# Output of a DFT surrogate for known or invented materials (not first-principles results)

Formula	Symmetry	Functional	Density of states at the Fermi energy [per eV per atom]
WNi8Pt2	P-1	ML-r²SCAN	0.98
Ta14FeSi	P63/mmc	ML-r²SCAN	0.79
ordered BaZn₀.₅Mg₃.₅	P4̄m2, #115	ML-r²SCAN	0.72
Pd1 Rh1 Zn1	C2/m, #12	ML-r²SCAN	0.602
Cu2 Hf1 In1	Fm3̄m, #225	ML-r²SCAN	0.285
Ca1 Ir1 Si1 Sr1	Cmcm, #63	ML-r²SCAN	0.508
Zr2MgNi4P4	Pm	ML-r²SCAN	0.379
Au2 Ga4 La1 Mg3 Y2	Cmmm, #65	ML-r²SCAN	0.422
Au4 Mn1 Ta1	P4/mmm, #123	ML-r²SCAN	0.434
Au3 Ca1 Fe2	P6/mmm, #191	ML-r²SCAN	0.546
MgAu6Cu	P4/mmm	ML-r²SCAN	0.305
Co13 Mg2 Ti15 W3 Zn2	Cmc2₁, #36	ML-r²SCAN	0.554